# A fitted model's guesses for materials that may not exist

Formula	Functional	Remark	Formation energy per atom (E_form) [eV atom⁻¹]
Se0.65As0.17Si0.11Ge0.07 glass	ML-r²SCAN+rVV10	a learned potential made the glass	-0.19
zinc aluminum silicon oxynitride glass (Zn0.65Al0.24Si0.11O0.492N0.492)	ML-r²SCAN+rVV10	a learned potential made the glass	-1.40
aluminum zirconium yttrium oxynitride glass (Al0.51Zr0.29Y0.2O1.001N0.429)	ML-r²SCAN+rVV10	a learned potential made the glass	-2.85
amorphous Al69Si26Hf5 oxynitride with 62% N	ML-r²SCAN+rVV10	a learned potential made the glass	-1.97
amorphous Sr49Si36La15 oxide	ML-r²SCAN+rVV10	a learned potential made the glass	-3.32
Zr0.64La0.23Hf0.13O1.89 glass	ML-r²SCAN+rVV10	a learned potential made the glass	-3.72
amorphous Cu84Mg9Y7 oxide	ML-r²SCAN+rVV10	a learned potential made the glass	-1.45
InSnZnOx glass (In:Sn:Zn = 45:34:21)	ML-r²SCAN+rVV10	a learned potential made the glass	-1.73
Fe0.49Zr0.28Al0.12B0.11 glass	ML-r2SCAN meta-GGA	a learned potential made the glass	-0.06
As0.39Si0.36S0.25 glass	ML-r²SCAN+rVV10	a learned potential made the glass	-0.15
Zr0.68Sb0.32 glass	ML-r²SCAN+rVV10	a learned potential made the glass	-0.55
amorphous Zr36Ba36Y28 oxide	ML-r²SCAN+rVV10	a learned potential made the glass	-3.54
amorphous Ti63Si19Hf18 oxide	ML-r²SCAN+rVV10	a learned potential made the glass	-3.30
amorphous Si49Cu36Hf15 oxide	ML-r²SCAN+rVV10	a learned potential made the glass	-2.65
Co0.6B0.28W0.12 glass	ML-r2SCAN meta-GGA	a learned potential made the glass	0.04
silicon-hydrogen glass (94 at.% Si and 6 at.% H, mass density 2.258 g cm⁻³)	ML-r²SCAN+rVV10	a learned potential made the glass	0.27
Te0.37Ge0.34Sb0.23As0.06 glass	ML-r²SCAN+rVV10	a learned potential made the glass	0.09
amorphous C46Ta23N22Si9 at 2.542 g/cm³	ML-r²SCAN+rVV10	a learned potential made the glass	-0.25
amorphous Sb42As22Se36	ML-r²SCAN+rVV10	a learned potential made the glass	-0.04
amorphous Sb19Se65Te16	ML-r²SCAN+rVV10	a learned potential made the glass	-0.03
La0.43Lu0.31Zr0.19Si0.07O1.63 glass	ML-r²SCAN+rVV10	a learned potential made the glass	-3.70
Te0.6Ag0.34Si0.06 glass	ML-r²SCAN+rVV10	a learned potential made the glass	0.02
aluminum titanium oxynitride glass (Al0.61Ti0.39O1.297N0.266)	ML-r²SCAN+rVV10	a learned potential made the glass	-2.92
amorphous Ta52Cu48 oxide	ML-r²SCAN+rVV10	a learned potential made the glass	-2.44